Estimates from a network trained on simulations for possibly hypothetical materials (not simulated directly):

Task: estimate the ML-r²SCAN result for Rh2CuSn [Fm-3m].
Answer: predicted band gap 0.00 eV

Task: estimate the ML-HSE result for Ru2PtBa6O12I2(0001) [P-3m1] (from the bulk band edges).
Answer: ionization energy 5.84 eV

Q: What does ML-r²SCAN give for a dilute Bi solute in Ti [P63/mmc]?
A: The heat of solution from its element is -0.36 eV.

Q: What does ML-r2SCAN on a learned potential's paths give for Ba migration by the interstitial mechanism in Ba3SmRhO6 [R-3c] (charge: 2, path: the easiest)?
A: The migration barrier is 0.38 eV.

Task: estimate the ML-r2SCAN with HSE06 band edges result for nitrogen on the oxygen site (NO) in palladium selenate [C2/c] (remark: further charges may be stable).
Answer: transition level above valence band (0/-1) 2.41 eV

Task: estimate the ML-r²SCAN result for CuMgIrGe2 [I-4m2].
Answer: plasma frequency 4.85 eV

Task: estimate the ML-r2SCAN and r2SCAN+rVV10 result for Ra3Ba3Ge2Te10 [P-1].
Answer: electronic permittivity 7.37

Q: What does ML-r2SCAN with HSE06 band edges give for phosphorus on the nitrogen site (PN) in BeCN2 [I-4m2] (remark: further charges may be stable)?
A: The transition level above valence band (+1/0) is 1.12 eV.

Q: What does ML-G0W0 with spin-orbit coupling give for Hg2Cd3BaSe5S3 [P2/m]?
A: The predicted band gap is 1.79 eV.

Task: estimate the ML-GW (G0W0@r2SCAN) result for Pt35GeS36 [Pmm2].
Answer: predicted band gap 0.91 eV

Task: estimate the ML-PBEsol+U result for CsK2RbSi2O6 [P-1] (remark: without LO-TO splitting).
Answer: highest zone-center phonon 1010 cm⁻¹

Task: estimate the ML-DD-r2SCANH with spin-orbit coupling result for rubidium tantalate [Fd-3m].
Answer: predicted band gap 5.53 eV

Task: estimate the ML-r2SCAN+rVV10 result for TaAl7B7OF45 [R-3m].
Answer: predicted band gap 5.85 eV

Q: What does ML-r²SCAN give for WY2N4 [Fddd] (remark: without LO-TO splitting)?
A: The highest zone-center phonon is 915 cm⁻¹.

Task: estimate the ML-r2SCAN+rVV10 with HSE06 band edges result for aluminum on the magnesium site (AlMg) in Zn2CdMgSe4 [I-42m] (remark: further charges may be stable).
Answer: transition level above valence band (+1/0) 2.42 eV

Q: What does ML-HSE give for BiWNb6 [F4132]?
A: The predicted band gap is 0.00 eV.

Task: estimate the ML-r²SCAN result for BaZnSe2 [R-3m] (temperature: 300 K).
Answer: isotopically pure lattice thermal conductivity 1.51 W/(m K)

Task: estimate the ML-r²SCAN result for Zr2HfO6 [Cm].
Answer: hole mass 2.62 m_e

Task: estimate the ML-HSE result for interstitial yttrium (Y_i) in yttrium mononitride [Fm-3m] (remark: further charges may be stable).
Answer: transition level above valence band (+1/0) 1.04 eV

Task: estimate the ML model of a learned potential result for non-crystalline Si0.3As0.15Te0.55.
Answer: density 4.36 g/cm³

Task: estimate the ML-r²SCAN result for Ta2Hf4Sc2C7 [P-3m1].
Answer: bulk modulus 210 GPa

Q: What does ML-r2SCAN with HSE06 band edges give for an oxygen-site vacancy (VO) in ZrBa2SiO6 [Fdd2] (at the defect's most favorable μ limit) (remark: further charges may be stable)?
A: The formation energy with Fermi level in mid gap is -0.97 eV.

Task: estimate the ML-RPBE result for Al2Ga2CaBa(01-11) [P-3m1].
Answer: adsorption energy of H by RPBE -0.33 eV

Q: What does ML-r²SCAN give for SnBa2F8 [Immm]?
A: The electron effective mass is 0.80 electron masses.

Q: What does ML-r2SCAN+rVV10 with HSE06 band edges give for the Ta2Se/single-layer MoSSe (Se side down) contact (remark: this method failed a lab check)?
A: The electron barrier is 0.41 eV.

Task: estimate the ML-HSEsol result for SnAl4S8 [R3m] (remark: without LO-TO splitting).
Answer: highest zone-center phonon 461 cm⁻¹

Task: estimate the ML-r²SCAN result for a Cr3Si/Ge(111) Schottky contact.
Answer: interface energy 1.87 J/m²

Q: What does ML-HSE give for interstitial H in WN2 [P63/mmc] (remark: further charges may be stable)?
A: The transition level above valence band (+1/0) is 1.72 eV.

Task: estimate the ML-r²SCAN result for Ru7Nb3Sr12O33 [P63/mcm].
Answer: formation energy -2.49 eV per atom

Task: estimate the ML-r²SCAN result for Mo in dilute solid solution in bcc tantalum metal.
Answer: heat of solution from its element -0.34 eV

Q: What does an ML model of a dielectric-dependent hybrid+SOC give for the β-(InxGa1−x)2O3 (x = 0.125)–β-Al0.25In0.25Ga1.5O3 heterointerface on β-Al0.5Ga1.5O3(010) (remark: this method failed a lab check)?
A: The electron barrier from the first layer into the second is 0.23 eV.

Task: estimate the ML-r²SCAN result for Sr2AlSbO6 [Fm-3m] (at 300 K).
Answer: isotopically pure lattice thermal conductivity 8.6 W/(m K)